Please note that all values here are machine-learned estimates of the indicated method's results, not actual calculations or measurements. Some random noise has been added.

The estimated r2SCAN functional places the interface segregation energy for the Mn interstitial at the buried interface of Y3Si5-covered SiGe(001) (remark: an idealized interface) at -2.4 eV.
If you need the film-substrate work of separation (including relaxation, with the impurity remaining on the surface where it is more stable) for the Co(0001)/rock salt-type BaO(001) boundary decorated with C at a coverage of 0.67 ML (remark: this method failed a lab check: a work of adhesion's change between two substrates), estimated r2SCAN+rVV10 gives about 1.3 J/m².
The estimated HSE06 functional places the binding energy (energy released when two neutral defects form a neutral pair) for SiGe, ordered as zinc blende (the real alloy is random) with C at a site normally held by Ge sitting right next to a single Ge vacancy at 0.24 eV.
In estimated r2SCAN, the interfacial segregation energy associated with the Co_i defect at the interface of Si(001) with an overlayer of YZn (relaxed from COD 1541248) (remark: an idealized interface) is about -1.7 eV.
